compound  space group  functional  estimated E_gap [eV]
C7H16N2O9  #18  ML-HSE06  6.0